Formula; Space group; System; Method; Remark; Result
YHfF7; P21; -; ML-r2SCAN0; -; static permittivity 6.6
Ca2Sn (dicalcium stannide); P-62m; Ca_Sn + Sn_Ca antisite pair, charge: 0; ML-r²SCAN; -; energy to exchange two nearby atoms 4.15 eV
Ag4Pt3Se8(111) slab; P4_132; -; ML-r2SCAN+rVV10; -; surface energy 0.71 J/m2
HfTeO4; I41md; -; ML-r2SCAN, quasi-harmonic to first order; -; mean linear thermal expansion at 300 K by r2SCAN 3.8 10⁻⁶/K
Na2AuSb; Cmcm; interstitial Sb, in the growth that favours it most; ML-r2SCAN+rVV10 with HSE06 band edges; further charges may be stable; formation energy with Fermi level in mid gap 1.99 eV
cubic CdSe(110)/Zn2V2O7(021) heterojunction; -; -; ML-r2SCAN+rVV10 with HSE06 band edges; -; valence offset (film less substrate) 2.10 eV
Sc5SiO4; C2/m; -; ML-r²SCAN; -; phonon-limited resistivity at 300 K 53 μΩ cm
Ti3Os; Fm-3m; Os migration by the interstitial mechanism, path: the easiest; ML-r2SCAN on a learned potential's paths; -; migration barrier 0.77 eV
Y4AuGeSe2; P2/m; -; ML-r2SCAN+rVV10; -; shear modulus 40.6 GPa
Sr3Rh3Ge2SbO14; P321; neutral vacancy on the Sr sublattice, Sr-rich; ML-r²SCAN; -; defect formation energy 8.18 eV
Sr2AuIn5(111) slab; Cmcm; -; ML-r²SCAN; -; work function 3.37 eV
monolayer BiOI on Ti2CCl2; -; -; ML-r2SCAN+rVV10 with HSE06 band edges; this method failed a lab check; electron barrier -0.04 eV
cubic ZnS(110)/IrAs3(100) heterojunction; -; -; ML-r2SCAN+rVV10 with HSE06 band edges; -; valence offset (film less substrate) -2.07 eV
Ba6Ho2Hf9S27; P2_1/c; -; ML-r2SCAN+rVV10; -; bulk modulus 56 GPa
amorphous ZnO-Sc2O3-SiO2 (molar ratio 58.3:14.3:27.4); -; -; ML-r2SCAN with HSE06's shift; "a learned potential made the glass; this method failed a lab check"; predicted Tauc gap 4.24 eV
Ba2AsPO7; Cm; -; ML-r²SCAN; -; electronic permittivity 2.79